## Ge–In0.5Al0.3125Ga0.1875As heterointerface grown on InP(001)
ML-HSE06 + spin-orbit coupling results
remark: this method failed a lab check
band offset VBM(Ge) − VBM(In0.5Al0.3125Ga0.1875As): 0.8 eV

## GaAs–InAlSb (In fraction 0.0625) heterointerface grown on InAs(001)
ML-HSE06 + spin-orbit coupling results
remark: this method failed a lab check
band offset VBM(GaAs) − VBM(In0.0625Al0.9375Sb): 0.1 eV

## In0.1875Al0.6875Ga0.125P–InAlP (In fraction 0.5) heterointerface grown on GaAs(110)
ML-HSE06 + spin-orbit coupling results
remark: this method failed a lab check
band offset VBM(In0.1875Al0.6875Ga0.125P) − VBM(In0.5Al0.5P): 0.0 eV

## GaAsSb (Sb fraction 0.5625)–In0.625Ga0.375As0.8125Sb0.1875 heterointerface grown on In0.3Ga0.7As(110)
ML-HSE06 + spin-orbit coupling results
remark: this method failed a lab check
band offset VBM(GaAs0.4375Sb0.5625) − VBM(In0.625Ga0.375As0.8125Sb0.1875): 0.1 eV

## InAs–ZnMgSe (Zn fraction 0.8125) heterointerface grown on InP(001)
ML-HSE06 + spin-orbit coupling results
remark: this method failed a lab check
band offset VBM(InAs) − VBM(Zn0.8125Mg0.1875Se): 1.1 eV

## MgSeTe (Te fraction 0.25)–AlPSb (Sb fraction 0.125) heterointerface grown on GaSb(001)
ML-HSE06 + spin-orbit coupling results
remark: this method failed a lab check
band offset VBM(MgSe0.75Te0.25) − VBM(AlP0.875Sb0.125): -1.1 eV

## Al0.1875Ga0.8125As0.75P0.25/AlAs on InP(001)
ML-HSE06 + spin-orbit coupling results
remark: this method failed a lab check
band offset VBM(Al0.1875Ga0.8125As0.75P0.25) − VBM(AlAs): 0.4 eV

## Ge/In0.4375Al0.4375Ga0.125As0.875P0.125 on Al0.75Ga0.25As(110)
ML-HSE06 + spin-orbit coupling results
remark: this method failed a lab check
band offset VBM(Ge) − VBM(In0.4375Al0.4375Ga0.125As0.875P0.125): 0.7 eV

## AlAsP (P fraction 0.1875)–ZnSeTe (Te fraction 0.125) heterointerface grown on GaAs(001)
ML-HSE06 + spin-orbit coupling results
remark: this method failed a lab check
band offset VBM(AlAs0.8125P0.1875) − VBM(ZnSe0.875Te0.125): 0.1 eV

## AlAsSb (Sb fraction 0.375)–Al0.3125Ga0.6875As0.75P0.25 heterointerface grown on Al0.75Ga0.25As(110)
ML-HSE06 + spin-orbit coupling results
remark: this method failed a lab check
band offset VBM(AlAs0.625Sb0.375) − VBM(Al0.3125Ga0.6875As0.75P0.25): 0.4 eV

## In0.9375Ga0.0625As/In0.1875Al0.8125As on InAs0.6875Sb0.3125(001)
ML-HSE06 + spin-orbit coupling results
remark: this method failed a lab check
band offset VBM(In0.9375Ga0.0625As) − VBM(In0.1875Al0.8125As): 0.1 eV

## InAsP (P fraction 0.6875)–ZnSe heterointerface grown on Ge(110)
ML-HSE06 + spin-orbit coupling results
remark: this method failed a lab check
band offset VBM(InAs0.3125P0.6875) − VBM(ZnSe): 1.0 eV